Q: What does ML-r²SCAN give for MgBeSn2P4 (space group I-4)?
A: The static εr is 11.5.

Task: estimate the ML-r2SCAN and r2SCAN+rVV10 result for Rb2Tl4I4O (space group Pbcm).
Answer: static εr 12.2

Q: What does ML-r²SCAN give for RbY(SeO3)Cl2 (space group P-1)?
A: The static εr is 7.1.

Task: estimate the ML-r2SCAN+U and HSE06 result for Na4MgO4 (space group P-1).
Answer: static εr 6.40

Q: What does ML-HSEsol give for LiTbGaSi2Se8 (space group Cc)?
A: The static εr is 9.6.

Q: What does ML-r²SCAN give for HfOTe (space group P4/nmm)?
A: The static εr is 20.0.

Q: What does ML-r2SCAN+U and PBEsol+U give for CsNa2CrO4 (space group I-42m)?
A: The static εr is 8.2.

Q: What does ML-r2SCAN and HSE06 give for Mg2N2O7 (space group Fd-3m)?
A: The static εr is 7.4.

Task: estimate the ML-r2SCAN+U, with HSE06's ε∞ result for strontium manganese rubidium oxide (Sr2MnRbO6) (space group Fm-3m).
Answer: static εr 24.0

Q: What does ML-r2SCAN+U+rVV10 and HSE06 give for sodium thallium chromium fluoride (NaTl2CrF6) (space group Fm-3m)?
A: The static εr is 15.7.

Q: What does ML-HSE06+D3 give for HgBi6Se4S9 (space group R-3m)?
A: The static εr is 41.1.

Task: estimate the ML-r²SCAN result for lithium indium rhodium oxide (LiInRh4O8) (space group F-43m).
Answer: static εr 10.9